| crystal | functional | remark | result |
|---|---|---|---|
| InAs/In0.5625Al0.4375As0.75Sb0.25 heterostructure grown on InAs(001) | ML-HSE06 with spin–orbit coupling | this method failed a lab check | conduction band discontinuity ΔE_c (positive if higher in In0.5625Al0.4375As0.75Sb0.25) 0.61 eV |
| InAlP (In fraction 0.875)/Hg0.0625Cd0.8125Mg0.125S0.8125Se0.1875 heterostructure grown on GaAs(001) | ML-HSE06 with spin–orbit coupling | this method failed a lab check | conduction band discontinuity ΔE_c (positive if higher in Hg0.0625Cd0.8125Mg0.125S0.8125Se0.1875) -0.55 eV |
| ZnCdSe (Zn fraction 0.5)/Al0.6875Ga0.3125As0.5Sb0.5 heterostructure grown on InP(001) | ML-HSE06 with spin–orbit coupling | this method failed a lab check | conduction band discontinuity ΔE_c (positive if higher in Al0.6875Ga0.3125As0.5Sb0.5) 0.90 eV |
| AlP0.8125Sb0.1875/Al0.6875Ga0.3125As on AlP(001) | ML-HSE06 with spin–orbit coupling | this method failed a lab check | conduction band discontinuity ΔE_c (positive if higher in Al0.6875Ga0.3125As) 0.34 eV |
| In0.4375Ga0.5625As0.4375Sb0.5625/GaAsSb (Sb fraction 0.9375) heterostructure grown on GaAs0.625Sb0.375(001) | ML-HSE06 with spin–orbit coupling | this method failed a lab check | conduction band discontinuity ΔE_c (positive if higher in GaAs0.0625Sb0.9375) 0.42 eV |
| GaAsSb (Sb fraction 0.8125)/AlP heterostructure grown on InP(110) | ML-HSE06 with spin–orbit coupling | this method failed a lab check | conduction band discontinuity ΔE_c (positive if higher in AlP) -0.34 eV |
| InAlP (In fraction 0.375)/MgSSe (Se fraction 0.625) heterostructure grown on Zn0.625Cd0.375Se(001) | ML-HSE06 with spin–orbit coupling | this method failed a lab check | conduction band discontinuity ΔE_c (positive if higher in MgS0.375Se0.625) 0.39 eV |
| AlGaSb (Al fraction 0.0625)/Al0.8125Ga0.1875As0.5P0.5 heterostructure grown on In0.5625Ga0.4375As(110) | ML-HSE06 with spin–orbit coupling | this method failed a lab check | conduction band discontinuity ΔE_c (positive if higher in Al0.8125Ga0.1875As0.5P0.5) -0.16 eV |
| InGaAs (In fraction 0.625)/In0.375Al0.625As0.4375Sb0.5625 heterostructure grown on In0.84Al0.16As(001) | ML-HSE06 with spin–orbit coupling | this method failed a lab check | conduction band discontinuity ΔE_c (positive if higher in In0.375Al0.625As0.4375Sb0.5625) 1.06 eV |
| In0.1875Al0.625Ga0.1875As/MgS heterostructure grown on GaAs(001) | ML-HSE06 with spin–orbit coupling | this method failed a lab check | conduction band discontinuity ΔE_c (positive if higher in MgS) 0.13 eV |
| GaSb/Zn0.0625Mg0.9375Se0.5Te0.5 heterostructure grown on GaSb(001) | ML-HSE06 with spin–orbit coupling | this method failed a lab check | conduction band discontinuity ΔE_c (positive if higher in Zn0.0625Mg0.9375Se0.5Te0.5) 0.49 eV |
| ZnSeTe (Te fraction 0.125)/SiGe (Ge fraction 0.25) heterostructure grown on In0.25Ga0.75As(110) | ML-HSE06 with spin–orbit coupling | this method failed a lab check | conduction band discontinuity ΔE_c (positive if higher in Si0.75Ge0.25) -0.34 eV |
| Al0.3125Ga0.6875Sb/In0.5Al0.5As0.625Sb0.375 on InP(001) | ML-HSE06 with spin–orbit coupling | this method failed a lab check | conduction band discontinuity ΔE_c (positive if higher in In0.5Al0.5As0.625Sb0.375) -0.29 eV |
| In0.25Ga0.75As0.125Sb0.875/In0.5Al0.5As0.3125Sb0.6875 heterostructure grown on GaAs(001) | ML-HSE06 with spin–orbit coupling | this method failed a lab check | conduction band discontinuity ΔE_c (positive if higher in In0.5Al0.5As0.3125Sb0.6875) 0.03 eV |
| In0.1875Al0.6875Ga0.125N/AlN heterostructure grown on Al0.5Ga0.5N(0001) | ML-HSE06 with spin–orbit coupling | this method failed a lab check | conduction band discontinuity ΔE_c (positive if higher in AlN) 1.25 eV |
| GaAsSb (Sb fraction 0.4375)/Si0.375Ge0.5625Sn0.0625 heterostructure grown on GaP0.375Sb0.625(001) | ML-HSE06 with spin–orbit coupling | this method failed a lab check | conduction band discontinuity ΔE_c (positive if higher in Si0.375Ge0.5625Sn0.0625) -0.19 eV |
| In0.125Al0.875As0.0625P0.9375/AlAs heterostructure grown on AlAs0.625P0.375(001) | ML-HSE06 with spin–orbit coupling | this method failed a lab check | conduction band discontinuity ΔE_c (positive if higher in AlAs) 0.20 eV |
| ZnSeTe (Te fraction 0.125)/Ge heterostructure grown on GaAs(001) | ML-HSE06 with spin–orbit coupling | this method failed a lab check | conduction band discontinuity ΔE_c (positive if higher in Ge) -0.10 eV |
| Al0.75Ga0.25As0.0625Sb0.9375/InP heterostructure grown on InP(001) | ML-HSE06 with spin–orbit coupling | this method failed a lab check | conduction band discontinuity ΔE_c (positive if higher in InP) -0.61 eV |
| Al0.75Ga0.25P0.625Sb0.375/In0.0625Al0.9375As on In0.1875Ga0.8125P(001) | ML-HSE06 with spin–orbit coupling | this method failed a lab check | conduction band discontinuity ΔE_c (positive if higher in In0.0625Al0.9375As) 0.03 eV |
| GaP/GaPSb (Sb fraction 0.8125) heterostructure grown on GaSb(001) | ML-HSE06 with spin–orbit coupling | this method failed a lab check | conduction band discontinuity ΔE_c (positive if higher in GaP0.1875Sb0.8125) 0.47 eV |
| Al0.75Ga0.25As0.4375P0.5625/InAlP (In fraction 0.375) heterostructure grown on GaSb(001) | ML-HSE06 with spin–orbit coupling | this method failed a lab check | conduction band discontinuity ΔE_c (positive if higher in In0.375Al0.625P) 0.12 eV |
| In0.375Al0.4375Ga0.1875As/CdSe heterostructure grown on GaSb(001) | ML-HSE06 with spin–orbit coupling | this method failed a lab check | conduction band discontinuity ΔE_c (positive if higher in CdSe) -0.30 eV |
| InGaP (In fraction 0.125)/AlAsP (P fraction 0.9375) heterostructure grown on Al0.8125Ga0.1875As(001) | ML-HSE06 with spin–orbit coupling | this method failed a lab check | conduction band discontinuity ΔE_c (positive if higher in AlAs0.0625P0.9375) -0.41 eV |